To the reader: each result here is what a machine-learned model estimates the named functional would give, not a calculation or measurement. Some random noise has been added.

Entry for a single Pd interstitial at the junction of amorphous Ta0.7La0.3O2.2 and Si(001) (remark: an idealized interface; a learned potential made the glass): estimated r2SCAN segregation energy (final minus initial energy as the dopant leaves the semiconductor interior for the best interface site) = -0.4 eV.
The estimated r2SCAN functional places the interface segregation energy (referenced to the dopant inside the semiconductor, negative if the best interface site attracts it) for the Cu interstitial in the interfacial region of Zr5Ge3 (Mn5Si3 type)/Si(001) (remark: an idealized interface) at -3.31 eV.
Next is the C_i defect at the interface between YGa2 and Si(111) (remark: an idealized interface), where estimated r2SCAN puts the interfacial segregation energy (energy at the preferred interface site, taking the semiconductor interior as zero) at about -2.45 eV.
For a single Al atom replacing Si where YGe meets Si(110) (remark: an idealized interface), the interface segregation energy (referenced to the dopant inside the semiconductor, negative if the best interface site attracts it) expected from estimated r2SCAN is about -1.0 eV.
For a system consisting of one Al atom in an interstitial position at the interface that Si(001) forms with ScNiGa2 (remark: an idealized interface), the estimated r2SCAN interface segregation energy is about -2.2 eV.
For the minimum segregation energy (interface minus semiconductor interior, at the most favourable site) of interstitial S at the buried interface of Hf2Cu-covered SiGe(110) (remark: an idealized interface), estimated r2SCAN yields -1.79 eV.
Question: For the Ni interstitial at the Ca/Si(110) interface (remark: an idealized interface), what is the segregation energy (final minus initial energy as the dopant leaves the semiconductor interior for the best interface site) in estimated r2SCAN? Answer: -1.9 eV.
For one Mg atom in place of a host Si atom at the Si(111) face beneath a layer of CrGe (remark: an idealized interface), the bulk-to-interface transfer energy (dopant energy at the best interface site minus that in the semiconductor) expected from estimated r2SCAN is -3.79 eV.
For Sb at a site normally held by Si at the plane of contact between HfGe and Si(110) (remark: an idealized interface), the estimated r2SCAN dopant segregation energy is -1.0 eV.
Result for Cd (hcp) on Si(110) with Te on a host lattice site at the interface (remark: an idealized interface), estimated r2SCAN level, segregation energy: -2.1 eV.
Going by estimated r2SCAN, the interface segregation energy (lowest-energy interface site minus semiconductor bulk site) for P on a host lattice site at the interface of Si(111) with an overlayer of YGa6 (relaxed from COD 1523759) (remark: an idealized interface) should be -1.0 eV.
